Crystal & Space group & Case & Functional & Result \\
\hline
tetragonal SrLa$_{2}$Al$_{2}$Si$_{2}$B(100) slab & #127 & - & ML-RPBE & adsorption energy of H by RPBE -0.63 eV \\
Ti3Mo3B4 & Amm2 & (122) surface & an ML model of the study of adsorption in HSE06 (starting from r²SCAN's structures) & adsorption energy of CO by HSE06 -2.64 eV \\
CaCoS3 & C2/m & (100) surface & ML-RPBE & adsorption energy of OH by RPBE 0.52 eV \\
trigonal HfV$_{2}$Co(11$\bar{2}$1) slab & #156 & - & ML-r²SCAN & adsorption energy of H by r2SCAN -1.19 eV \\
Mg11Al2Ge3C2 & P42/n & (110) surface & an ML model of the study of adsorption in HSE06+D4 (starting from r²SCAN+rVV10's structures) & adsorption energy of O by HSE06+D4 -1.76 eV \\
Mo3TiN4 & R-3m & (01-18) surface & ML-RPBE & adsorption energy of H by RPBE -0.36 eV \\
monoclinic AuSn$_{3}$P(100) slab & #11 & - & an ML model of the study of adsorption in HSE06+D4 (starting from r²SCAN's structures) & adsorption energy of CO by HSE06+D4 -0.17 eV \\
rhombohedral Hf$_{2}$Ru$_{3}$Pt(0001) slab & #166 & - & ML-r²SCAN & adsorption energy of H by r2SCAN -0.82 eV \\
monoclinic ZnMnO$_{3}$(100) slab & #12 & - & an ML model of the study of adsorption in HSE06 (starting from r²SCAN's structures) & adsorption energy of OH by HSE06 2.17 eV \\
Sc2O2(TeO3) & Aem2 & (100) surface & an ML model of the study of adsorption in HSE06+D4 (starting from r²SCAN's structures) & adsorption energy of C by HSE06+D4 4.80 eV \\
Sc2ZnB6(11-26) surface & P-6m2, No. 187 & - & an ML model of the study of adsorption in HSE06+D4 (starting from r²SCAN's structures) & adsorption energy of H by HSE06+D4 -1.30 eV \\
tetragonal Rh$_{3}$PdBe$_{3}$(100) slab & #107 & - & ML-RPBE & adsorption energy of C by RPBE 1.63 eV \\
cubic Ag$_{3}$C(111) slab & #221 & - & ML-RPBE & adsorption energy of N by RPBE 1.36 eV \\
rhombohedral Rh$_{4}$Cu(0001) slab & #166 & - & an ML model of the study of adsorption in HSE06 (starting from r²SCAN's structures) & adsorption energy of F by HSE06 0.23 eV \\
orthorhombic Sc$_{2}$Ni$_{2}$Au(112) slab & #71 & - & ML-r²SCAN & adsorption energy of H2O by r2SCAN -0.91 eV \\
TaO & Pm-3m & (100) surface & ML-RPBE & adsorption energy of C by RPBE 0.77 eV \\
MgCaSnO4 & Imma & (110) surface & ML-r²SCAN & adsorption energy of S by r2SCAN 0.28 eV \\
rhombohedral Ca$_{8}$Cu$_{7}$SiSn$_{24}$(2$\bar{1}$$\bar{1}$6) slab & #148 & - & ML-RPBE & adsorption energy of C by RPBE 3.53 eV \\
monoclinic ScNb$_{5}$C$_{4}$(10$\bar{2}$) slab & #12 & - & an ML model of the study of adsorption in HSE06 (starting from r²SCAN's structures) & adsorption energy of CO by HSE06 -3.86 eV \\
hexagonal Zr$_{5}$Ra$_{3}$O(10$\bar{1}$2) slab & #193 & - & an ML model of the study of adsorption in HSE06 (starting from r²SCAN's structures) & adsorption energy of F by HSE06 -2.82 eV \\
hexagonal GdAgLa(11$\bar{2}$1) slab & #189 & - & ML-RPBE & adsorption energy of O by RPBE -3.15 eV \\
CaRuIn4 & Pmma & (100) surface & an ML model of the study of adsorption in HSE06+D4 (starting from r²SCAN+rVV10's structures) & adsorption energy of CO by HSE06+D4 -2.14 eV \\
monoclinic CaW$_{2}$Ti$_{3}$C$_{6}$(13$\bar{1}$) slab & #12 & - & ML-r²SCAN & adsorption energy of S by r2SCAN -1.62 eV \\
Y3Mg3RhCu2 & P-62m & (21-30) surface & ML-r²SCAN & adsorption energy of OOH by r2SCAN 1.24 eV \\
tetragonal Cu$_{5}$Ni$_{3}$(110) slab & #123 & - & ML-r²SCAN & adsorption energy of OH by r2SCAN -0.36 eV \\
rhombohedral PbGe$_{4}$Te$_{4}$Se(11$\bar{2}$0) slab & #160 & - & an ML model of the study of adsorption in HSE06 (starting from r²SCAN's structures) & adsorption energy of O by HSE06 1.34 eV \\
rhombohedral Sc$_{5}$Zr$_{3}$N$_{8}$(01$\bar{1}$2) slab & #166 & - & ML-BEEF-vdW, on RPBE's structures & adsorption energy of S by BEEF-vdW -1.09 eV \\
LiZrAs & P4/nmm & (001) surface & ML-RPBE & adsorption energy of H by RPBE 0.24 eV \\
CoPt7 & Fm-3m & (111) surface & ML-r²SCAN & adsorption energy of S by r2SCAN -1.91 eV \\
Ba4Sc & I41/amd & (101) surface & ML-RPBE & adsorption energy of O by RPBE -2.82 eV \\
orthorhombic CuCdAlS$_{3}$(101) slab & #21 & - & ML-r²SCAN & adsorption energy of H by r2SCAN 0.46 eV \\
orthorhombic ZrIrSi(112) slab & #62 & - & ML-RPBE & adsorption energy of N by RPBE -0.99 eV \\